Properties predicted by machine learning for materials that may not exist.

## Na2CaVI4Cl2 (space group Cmcm, orthorhombic)
ML-r²SCAN+U+rVV10 results
estimated band-gap energy: 3.12 eV

## single-layer BiOCl supported on Nb(110)
ML-r²SCAN+rVV10 with HSE06 band edges results
remark: this method failed a lab check
Schottky barrier height for electrons: -0.45 eV

## CON2S2 (space group Cm)
ML-r²SCAN results
static k value: 4.29

## LuPuCu3Sn4Ir (space group Pmm2)
ML-r²SCAN results
unscreened plasma frequency: 2.60 eV

## ZnSe(001) covered by AuCu3
ML-r²SCAN with HSE06 band edges results
remark: this method failed a lab check
Schottky barrier height for electrons: 1.15 eV

## Rb5Te3(110) surface (space group I4/mcm, tetragonal)
ML-r²SCAN+rVV10 results
surface formation energy: 0.31 J/m^2

## Hg in hcp Co at 800 K
ML-r²SCAN results
grain-boundary segregation free energy ΔG_seg: -0.62 eV

## LuSc3Al2O9 (space group Ibca, orthorhombic)
ML-evGW0 results
estimated band-gap energy: 6.81 eV

## Sr5(PO4)3F (space group P63/m, hexagonal)
ML-r²SCAN results
hole effective mass m_p*: 11.9 m₀

## K(110)–rock salt-type NaCl(001) interface
ML-r²SCAN+rVV10 results
remark: this method failed a lab check
interfacial cleavage energy: 0.19 J/m^2

## C18H14ClF3O2 (space group P21, monoclinic)
ML-r²SCAN+rVV10 results
CBM effective mass: 7.9 m₀

## KNa2Ag3P2(05-54) surface (space group R-3m, rhombohedral), from the bulk band edges
ML-HSE results
ionization potential: 3.57 eV

## amorphous (HfO2)0.793(Ta2O5)0.087(ZrO2)0.12
ML-r²SCAN+rVV10 results
remark: a learned potential made the glass
elastic modulus: 142 GPa

## B2(SO3)2(SO4) (space group C2/c, monoclinic)
ML-HSE results
estimated band-gap energy: 6.09 eV

## Zn0.25Mg0.75S/In0.75Al0.25As0.0625P0.9375 heterostructure (substrate: Si0.375Ge0.625(001))
ML-HSE06 + SOC results
remark: this method failed a lab check
E_v(Zn0.25Mg0.75S) - E_v(In0.75Al0.25As0.0625P0.9375): -1.86 eV

## GaAs0.9375Sb0.0625/Al0.1875Ga0.8125As0.75Sb0.25 heterostructure (substrate: GaAs(001))
ML-HSE06 + SOC results
remark: this method failed a lab check
E_v(GaAs0.9375Sb0.0625) - E_v(Al0.1875Ga0.8125As0.75Sb0.25): -0.18 eV